Crystal & Method & Remark & Valence band offset (Sr$_{0.5}$Ca$_{0.5}$HfO$_3$ relative to PbTiO$_3$) [eV] \\
\hline
Sr$_x$Ca$_{1-x}$HfO$_3$ (x = 0.5)/PbTiO$_3$ interface on a (001) SrTiO$_3$ substrate & an ML model of a dielectric-dependent hybrid + spin-orbit coupling & this method failed a lab check & -1.5 \\